Crystal  Space group  Theory  Remark  Result
VCr$_{3}$Al$_{2}$N$_{2}$(10$\bar{1}$1) surface  P3m1  ML-RPBE  -  adsorption energy of H by RPBE -0.50 eV
interface of PbSn$_{x}$Ti$_{1-x}$O$_{3}$ (x = 0.25) with Sr$_{0.5}$Pb$_{0.5}$Sn$_{0.25}$Ti$_{0.75}$O$_{3}$ on BaTiO$_{3}$(001)  -  an ML model of a dielectric-dependent hybrid + spin-orbit coupling  this method failed a lab check  electron barrier from the first layer into the second 0.16 eV